Surrogate-model predictions

Within surrogate r2SCAN+rVV10, TmAu(100) (Pm$\bar{3}$m) grown on nickel diantimonide (101) (Pnnm) is found to have a work of separation of 2.42 J/m^2.
Within surrogate r2SCAN+rVV10, Pnnm FeP2(101) on P-43m Cu3TaSe4(100) is found to have a work of separation of 1.08 J/m^2.
Within surrogate r2SCAN+rVV10, AgLaOS(001) (P4/nmm) grown on copper niobium selenide (100) (P$\bar{4}$3m) is found to have a work of separation of 1.32 J/m^2.
Within surrogate r2SCAN+rVV10, I-4 Ti3Ge(110) on P63/mcm Mn5Ge3(10-10) is found to have a work of separation of 2.9 J/m^2.
P42/mnm IrO2(110) on P-3m1 MgBr2(0001) was studied in surrogate r2SCAN+rVV10 (remark: this method failed a lab check: work of separation), where its work of separation equals 0.33 J/m^2.
niobium arsenide (101) (I4$_1$md) grown on beryllium sulfide (111)A (F$\bar{4}$3m) was studied in surrogate r2SCAN+rVV10 (remark: this method failed a lab check: work of separation), where its work of separation equals 1.84 J/m^2.
Within surrogate r2SCAN+rVV10, Pm-3m NdCd(100) on P4/nmm SnO(001) (remark: this method failed a lab check: work of separation) is found to have a work of separation of 1.66 J/m^2.
zinc telluride (100) (F$\bar{4}$3m) grown on ZrCoBi(110) (F$\bar{4}$3m) was studied in surrogate r2SCAN+rVV10, where its work of separation equals 1.02 J/m^2.
MgPdF$_6$(01$\bar{1}$2) (R$\bar{3}$) grown on MgO$_2$H$_2$(0001) (P$\bar{3}$m1) was studied in surrogate r2SCAN+rVV10, where its work of separation equals 0.64 J/m^2.
Within surrogate r2SCAN+rVV10, P21/m MoTe2(001) on I41/amd GdVO4(100) (remark: this method failed a lab check: work of separation) is found to have a work of separation of 0.34 J/m^2.
silver copper sulfide (010) (Cmcm) grown on strontium bismuth tantalate (100) (Cmc2$_1$) was studied in surrogate r2SCAN+rVV10, where its work of separation equals 0.75 J/m^2.
R-3m YOF(0001) on P63mc BeO(11-20) was studied in surrogate r2SCAN+rVV10, where its work of separation equals 0.91 J/m^2.
Within surrogate r2SCAN+rVV10, TmAu(111) (Pm$\bar{3}$m) grown on Cu$_3$Sn(100) (Pmmn) is found to have a work of separation of 2.37 J/m^2.
Within surrogate r2SCAN+rVV10, molybdenum(110) (Im$\bar{3}$m) grown on CuAu(001) (P4/mmm) is found to have a work of separation of 4.15 J/m^2.
LiPd(10$\bar{1}$1) (P$\bar{6}$m2) grown on lutetium nitride (100) (Fm$\bar{3}$m) was studied in surrogate r2SCAN+rVV10 (remark: this method failed a lab check: work of separation), where its work of separation equals 1.38 J/m^2.
Within surrogate r2SCAN+rVV10, CaAgAs(10$\bar{1}$0) (P$\bar{6}$2m) grown on lutetium orthovanadate (100) (I4$_1$/amd) is found to have a work of separation of 0.85 J/m^2.
niobium disilicide (0001) (P6$_2$22) grown on yttrium disilicide (001) (I4$_1$/amd) was studied in surrogate r2SCAN+rVV10, where its work of separation equals 2.47 J/m^2.
Within surrogate r2SCAN+rVV10, R-3m Ca2AsI(0001) on P-3m1 CaCd2As2(0001) is found to have a work of separation of 0.24 J/m^2.
Within surrogate r2SCAN+rVV10, tantalum nitride (100) (Fm$\bar{3}$m) grown on copper diselenide (010) (Pnnm) is found to have a work of separation of 1.55 J/m^2.
zirconium dodecaboride (111) (Fm$\bar{3}$m) grown on tungsten diboride (0001) (P6$_3$/mmc) was studied in surrogate r2SCAN+rVV10, where its work of separation equals 8.35 J/m^2.
Within surrogate r2SCAN+rVV10, BaO-ended cubic perovskite-structured barium stannate (001) covered by Al$_3$Sc(111) (remark: this method failed a lab check: a work of adhesion's change between two substrates) is found to have a work of separation of 0.92 J/m^2.
Within surrogate r2SCAN+rVV10, ZrIr$_3$(100) (Pm$\bar{3}$m) grown on cobalt monogermanide (001) (C2/m) is found to have a work of separation of 4.9 J/m^2.
Within surrogate r2SCAN+rVV10, niobium-tin(100) (Pm$\bar{3}$n) grown on BiGaO$_3$(001) (Pcca) (remark: this method failed a lab check: work of separation) is found to have a work of separation of 2.16 J/m^2.
Within surrogate r2SCAN+rVV10, lutetium monosulfide (100) (Fm$\bar{3}$m) grown on LaPt$_2$(110) (Fd$\bar{3}$m) is found to have a work of separation of 2.24 J/m^2.
Within surrogate r2SCAN+rVV10, gallium oxide (11$\bar{2}$0) (corundum type) covered by iridium(111) (remark: this method failed a lab check: a work of adhesion's change between two substrates) is found to have a work of separation of 1.85 J/m^2.
indium monoselenide (0001) (P6$_3$/mmc) grown on lanthanum oxysulfide (0001) (P$\bar{3}$m1) was studied in surrogate r2SCAN+rVV10, where its work of separation equals 0.4 J/m^2.
Within surrogate r2SCAN+rVV10, trivanadium silicide (100) (Pm$\bar{3}$n) grown on zinc fluoride (100) (P4$_2$/mnm) (remark: this method failed a lab check: work of separation) is found to have a work of separation of 1.95 J/m^2.
TmAu(110) (Pm$\bar{3}$m) grown on Ba$_2$BiSbO$_6$(11$\bar{2}$0) (R$\bar{3}$) was studied in surrogate r2SCAN+rVV10 (remark: this method failed a lab check: work of separation), where its work of separation equals 2.49 J/m^2.
Within surrogate r2SCAN+rVV10, NbRuSb(110) (F$\bar{4}$3m) grown on InGaSb$_2$(112) (P$\bar{4}$m2) [zincblende (110)] is found to have a work of separation of 2.1 J/m^2.
P63mc InN(11-20) on P-4m2 AlGaAs2(100) [zincblende (110)] was studied in surrogate r2SCAN+rVV10, where its work of separation equals 1.6 J/m^2.
Within surrogate r2SCAN+rVV10, Co$_2$AlSi$_2$(01$\bar{1}$1) (P$\bar{3}$m1) grown on BaB$_2$Se$_6$(001) (Cmce) (remark: this method failed a lab check: work of separation) is found to have a work of separation of 0.74 J/m^2.
Within surrogate r2SCAN+rVV10, AuZn(110) (Pm$\bar{3}$m) grown on AlGaAs$_2$(112) (P$\bar{4}$m2) [zincblende (110)] (remark: this method failed a lab check: work of separation) is found to have a work of separation of 1.44 J/m^2.